Estimates, from a fitted model

For each compound: ML-estimated compression modulus [GPa]; ML-estimated formation enthalpy [eV per atom]; ML-estimated shear modulus [GPa]; ML-estimated melting temperature T_m [K]
Tm2Zr2O7, 169 -3.84 93 2527
Na3SrF8, 34.9 -2.63 14.1 713
Al5Si3, 79 -0.03 38.5 939
Hg2WS4 (space group P2_1/c, #14), 23.8 -0.38 11.7 828
Yb2Cu8SiAg2, 115 -0.23 43.1 1219
KEuFe4P4, 65 -0.73 50 1479
NiMoO3, 186 -1.69 73 1631
Cd2SiTe4, 31.3 -0.37 15.1 1023
Y2MnO5, 163 -3.25 76 2243
Ti2AsAl, 119 -0.76 72 1939
Pb3MgTa2O9, 111 -2.37 62 1596
Rb0.99Cs0.01Br, 14.1 -2.03 6.5 955
Nb0.2W0.8 (space group Im-3m, #229), 284 -0.07 138 3224
CaHF (calcium hydride fluoride) (space group P4/nmm, #129), 60 -2.45 38.0 1401
Mn0.85Fe0.15, 112 -0.04 70 1390
Fe2GeC, 169 -0.02 75 1332
RhCo5, 194 -0.01 84 1652
YHSe2, 31.1 -1.34 15.0 1027
FeKLi2O3, 64 -1.94 31.2 1232
La2Pt2O7, 175 -2.19 68 1957
DyBrO2, 76 -2.65 29.3 1583
Al1.2Ga0.8O3, 221 -3.00 123 1985
Cs4SnCl6, 12.4 -1.95 5.8 783
CaV2Al10, 97 -0.25 65 1412
EuHf2Al9 (space group P6/mmm, #191), 91 -0.39 69 1711
Nb2Cr5Si, 203 -0.23 129 2123
Nb0.72P0.28N0.98, 266 -0.96 156 2036
CsNa12EuCd7P10, 33.9 -0.53 19.2 1091
OsW2, 360 0.04 156 3060
Zr2.86N2.83O1.17, 215 -2.37 106 2601
LuTe2, 61 -1.20 28.8 1612
TiWCo, 229 -0.20 87 1883